Estimates, from a fitted model

# ML-estimated volume per atom [Å³]; ML-estimated melting temperature [kelvins]
ZnH10C3SCl2O2 | 11.53 410
BaFe3V0.8P2.2O12 | 12.52 1500
Li2La4Nb2Ag2S13 | 21.7 1500
DyMgMo2O8 (dysprosium magnesium molybdenum oxide) | 14.08 1500
Al2BaCaN6Si2 | 12.42 2000
Rb3Y2Br9 | 35.5 980
NaFeGe (sodium iron germanide) | 18.39 1100
Si2Cs6S7 [C2/m] | 34.0 1000
BaNiSe2 (barium nickel selenide) | 24.4 1400
CdInGaTe4 | 32.7 1000
O9RbSi3Ta | 14.64 1700
Sr0.3Ca0.7AgO0.1F2.8 | 14.59 1100
Ba2CaGe2O7 | 16.41 1800
Rb2TaF6 | 17.20 920
orthorhombic Er3F2O4S2Ta [Pnma, no. 62] | 14.64 1900
orthorhombic LiH8C4BrO2 [P212121, no. 19] | 9.94 410
CdCl3H6O3 | 13.44 480
ZnI2N4O12 | 14.45 530
BH5Ti5BrSO2 | 10.97 1500
Cl4H8I3N16S12 | 17.20 380
Rb8MnAu3O4 (rubidium manganese gold oxide) | 27.4 910
Ag4C3O3Re2 | 15.18 1100
Zn3As2S8 | 22.1 970
Ag4Cl12K2O24Pd3 | 16.29 500
Sr5La9MnSi9O33 | 13.69 1900
AgO7Se2Sm | 14.51 1000
OsGe2 (osmium germanide) | 15.52 1600
Au3Al5 | 17.54 1200
orthorhombic RbGaH4 (rubidium gallium hydride) [Pnma, no. 62] | 17.09 450
hexagonal intermetallic RbSnAu [P63/mmc, no. 194] | 32.2 900
cubic AuCoSb [F-43m, no. 216] | 17.30 1100
Sr6Ca9F2 (strontium calcium fluoride) | 41.8 990